Surrogate-model predictions

With surrogate HSE06, we obtain for the V_O-F_i complex in α-quartz SiO2 a binding energy for E_F pinned at mid-gap of 1.92 eV.

With ML-HSE06, we obtain for boron on the carbon site paired with substitutional silicon on the carbon sublattice in diamond (C) a binding energy for all-neutral constituents of 0.29 eV.

With estimated HSE06, we obtain for a nearest-neighbor pair of La on the Zr site and Ca substituting for Zr in Hf0.5Zr0.5O2 in hafnia's polar orthorhombic form, with Hf and Zr in alternate (001) planes a fixed-charge binding energy (q = +2) of 0.65 eV.

Calculations on a complex of the Cl_C substitutional defect and substitutional Sc on the Si site at nearest-neighbour separation in 4H-SiC [P63mc] with surrogate HSE06 yield a binding energy for E_F pinned at the valence band's top of 1.81 eV.

With estimated HSE06, we obtain for a Sn atom occupying a Si site next to a Zr_Si substitution in β-Si3N4 a binding energy for E_F pinned at the valence band's top of -0.09 eV.

With estimated HSE06, we obtain for a complex of an interstitial F atom and one Ni atom in an interstitial position at nearest-neighbour separation in silicon a Fermi-level-dependent binding energy at mid-gap of 0.21 eV.

Calculations on the Al_Hf-Sr_Hf pair in monoclinic HfO2 with surrogate HSE06 yield a charge-neutral pair binding energy of 1.73 eV.

With ML-estimated HSE06, we obtain for an O atom at an interstitial site beside La replacing a Ga atom in wurtzite GaN a neutral-state association energy of 0.48 eV.

Calculations on the Y_Ga-O_i complex in InGaZnO4 [P2/m] (an ordered alloy) with surrogate HSE06 yield an energy released by the reaction Y_Ga(0) + O_i(0) → Y_Ga–O_i(0) of 0.29 eV.

Calculations on Zn on B's site next to interstitial Co in bulk hexagonal BN with ML-estimated HSE06 yield a neutral-state association energy of 4.85 eV.

Calculations on the 1NN complex of the Fe_i defect with interstitial N in zinc-blende InP [F-43m] with ML-estimated HSE06 yield a reaction energy gain for Fe_i(+1) + N_i(0) → Fe_i–N_i(+1) of 1.15 eV.

With estimated HSE06, we obtain for Sc at a site normally held by Si and Al substituting for Ge side by side in zinc-blende SiGe [F-43m] (an ordered alloy) a binding energy (Fermi level at the conduction band's bottom) of -0.56 eV.